| Compound | Space group | System | Theory | Remark | Result |
|---|---|---|---|---|---|
| SiGe (62.5% Ge)–SiGe (12.5% Ge) heterointerface, (110) orientation, at the in-plane lattice constant of Si | - | - | ML-HSE06 + spin-orbit coupling | this method failed a lab check | valence-band edge of Si0.375Ge0.625 above that of Si0.875Ge0.125 0.55 eV |
| orthorhombic MnSn2S3 | Pnma | S-site F (F_{S}) | ML-DD-RSH-CAM | further charges may be stable | (+/0) defect level above the top of the valence band 1.23 eV |
| tetragonal Zr2Si | I4/mcm | - | ML-r2SCAN meta-GGA | - | mean linear CTE at room temperature 7.0 10⁻⁶/K |
| Ti8C5(01-12)/Cu2SnTe3(010) | - | - | ML-r2SCAN+rVV10 | this method failed a lab check | separation work 1.76 J/m^2 |
| monoclinic Sr2Sc6Zn7Ga6Sn | P21/m | - | ML-r2SCAN meta-GGA | - | shear modulus 47.8 GPa |
| monoclinic C7H9CuMo3N5O10 | P21/m | - | ML-r2SCAN+rVV10 | - | shear modulus 17.5 GPa |
| monoclinic Ca4MgGa10C10 | C2/m | - | ML-r2SCANh | - | estimated E_gap 1.44 eV |
| triclinic Rb2VIn2BiPb3O11 (0 1 0) surface | P1 | - | ML-r2SCAN meta-GGA | - | surface energy 0.49 J/m^2 |
| ScRh/Si(111) interface, with Bi segregated at the interface | - | - | ML-r2SCAN with HSE06 band edges | this method failed a lab check | Schottky barrier to the conduction band 0.28 eV |
| rhombohedral RaLaGaTiO6 | R3 | - | ML-HSE06 hybrid DFT | - | clamped-ion dielectric permittivity ε(∞) 4.72 |
| PtGe(001)/cubic BN(100) | - | - | ML-r2SCAN+rVV10 | this method failed a lab check | separation work 1.92 J/m^2 |
| trigonal NaBaCu2As2 | P-3m1 | - | ML-r2SCAN meta-GGA | - | intrinsic resistivity at 300 K 24.2 uOhm cm |
| Ca3Hf2O7 | Cmcm | - | ML-r2SCAN meta-GGA | - | CBM effective mass 0.77 m₀ |
| In0.4375Ga0.5625As0.1875Sb0.8125/InAs on GaSb(001) | - | - | ML-HSE06 + spin-orbit coupling | this method failed a lab check | conduction-band edge of InAs above that of In0.4375Ga0.5625As0.1875Sb0.8125 -0.58 eV |
| monoclinic BaBi4Ti4O15 | Cc | neutral O vacancy defect (Vac_{O}), under oxygen-rich conditions | ML-r2SCAN meta-GGA | - | E_f 3.98 eV |
| tetragonal Ag7NiAu8F32 | I422 | - | ML-PBE0 | - | estimated E_gap 0.43 eV |
| cubic Pd | Im-3m | Ti as a dilute alloying solute | ML-r2SCAN meta-GGA | - | E_sol relative to the pure solute element -3.24 eV |
| amorphous Si89Fe7La4 oxynitride with 47% N | - | - | ML-r2SCAN meta-GGA | a learned potential made the glass | total dielectric constant (electronic + ionic) 7.36 |
| amorphous Ga73Ag27 oxide | - | - | ML-r2SCAN+rVV10 | a learned potential made the glass | Young's modulus 91 GPa |
| tetragonal RaCa7W8O32 | P-4 | - | ML-r2SCAN meta-GGA | - | shear modulus 34.6 GPa |
| MgSe–In0.75Al0.1875Ga0.0625As heterointerface, (001) orientation, at the in-plane lattice constant of In0.27Ga0.73As | - | - | ML-HSE06 + spin-orbit coupling | this method failed a lab check | conduction-band edge of In0.75Al0.1875Ga0.0625As above that of MgSe -0.82 eV |
| orthorhombic LaCu2O4 | Cmmm | O vacancy diffusion, path: the easiest | ML-r2SCAN on a learned potential's paths | - | migration barrier 0.86 eV |
| hexagonal Nd9B2As8 | P-6m2 | - | ML-r2SCAN meta-GGA | - | shear modulus 48.3 GPa |
| monoclinic Ba3CaCu3W | C2/m | - | ML-HSE06 hybrid DFT | - | estimated E_gap 0.00 eV |
| P63/mmc Hf(10-10) on Fm-3m Ir2P(100) | - | - | ML-r2SCAN+rVV10 | this method failed a lab check | separation work 6.43 J/m^2 |
| amorphous Ta60Si34Ti6 oxynitride with 24% N | - | - | ML-r2SCAN meta-GGA | a learned potential made the glass | estimated gap with tail states 2.51 eV |
| Ba4Ca2NdAgHf8O24 | Pm | - | ML-r2SCAN meta-GGA | - | clamped-ion dielectric permittivity ε(∞) 4.34 |
| rhombohedral Sc4Nb3S (11-20) surface | R-3m | - | ML-r2SCAN meta-GGA | - | work function Φ 3.59 eV |
| monoclinic ZnP4 | P21/c | - | ML-r2SCAN meta-GGA | - | CBM effective mass 0.48 m₀ |
| double perovskite Ca2ScSbO6 | - | neutral O vacancy defect (Vac_{O}), under oxygen-rich conditions | ML-r2SCAN meta-GGA | - | E_f 4.74 eV |
| AlGaP (50% Al)–InAlP (87.5% In) heterointerface, (001) orientation, at the in-plane lattice constant of GaP | - | - | ML-HSE06 + spin-orbit coupling | this method failed a lab check | conduction-band edge of In0.875Al0.125P above that of Al0.5Ga0.5P -0.12 eV |
| GaLaSi6B | P4/nmm | (100) surface | ML-r2SCAN meta-GGA | - | work function Φ 4.20 eV |